monoclinic Dy2MgHfO6 [No. 14]
functional: ML-r2SCAN meta-GGA
electronic dielectric constant: 4.05

trigonal CsAlW2O8 [No. 164]
functional: ML-HSE06 hybrid DFT
electronic dielectric constant: 2.68

monoclinic SrTi5O11 [No. 8]
functional: ML-HSE06 hybrid DFT
electronic dielectric constant: 4.89

SiOSe [I212121]
functional: ML-r2SCAN meta-GGA
optical dielectric constant calculated with r2SCAN: 3.81

MgZnSeS [P1]
functional: ML-r²SCAN and r²SCAN+rVV10
electronic dielectric constant: 4.84

chalcopyrite-type BeSiP2
functional: ML-r2SCAN meta-GGA
electronic dielectric constant: 8.5

triclinic La2Ga2CoNi2O10 [No. 2]
functional: ML-HSE06, on the structure from r²SCAN+U
electronic dielectric constant: 5.57

Y3InO6 [Cmc21]
functional: ML-HSE06 hybrid DFT
electronic dielectric constant: 3.89

orthorhombic Dy3CoO6 [No. 36]
functional: ML-r2SCAN meta-GGA
electronic dielectric constant: 4.59

rhombohedral Ba3Sc2In2O9 [No. 155]
functional: ML-r2SCAN meta-GGA
electronic dielectric constant: 4.22

orthorhombic RaMoO4 [No. 63]
functional: ML-r2SCAN meta-GGA
electronic dielectric constant: 3.16

rhombohedral NaCuMg3S4 [No. 160]
functional: ML-r2SCAN meta-GGA
optical dielectric constant calculated with r2SCAN: 4.70

TiGeBr6 [R3]
functional: ML-r2SCAN meta-GGA
optical dielectric constant calculated with r2SCAN: 5.94

tetragonal LiCu2AsS4 [No. 121]
functional: ML-r2SCAN meta-GGA
optical dielectric constant calculated with r2SCAN: 8.9

orthorhombic Sn2(AsS4)Br [No. 40]
functional: ML-r2SCAN meta-GGA
electronic dielectric constant: 7.61

Be3MoO6 [R-3]
functional: ML-r2SCAN meta-GGA
optical dielectric constant calculated with r2SCAN: 4.55

Pd3Ti4Mo3O20 [P2/c]
functional: ML-r²SCANh
electronic dielectric constant: 5.80

monoclinic Gd2Si3O9 [No. 11]
functional: ML-r²SCANh
electronic dielectric constant: 2.99

orthorhombic GdBi3B6O15 [No. 33]
functional: ML-r2SCAN meta-GGA
optical dielectric constant calculated with r2SCAN: 3.97

ZnIn2SiN4 [I-42m]
functional: ML-r2SCAN meta-GGA
electronic dielectric constant: 6.04

Er2Ga4O9 [P-3c1]
functional: ML-HSE06, on the structure from r²SCAN
high-frequency dielectric constant (HSE06): 3.89

La2NdScO8 [P-1]
functional: ML-r2SCAN meta-GGA
electronic dielectric constant: 4.13

trigonal Ra3CaTa2O9 [No. 164]
functional: ML-HSE06 hybrid DFT
electronic dielectric constant: 4.04

monoclinic AgNdW2O8 [No. 12]
functional: ML-HSE06 hybrid DFT
electronic dielectric constant: 4.22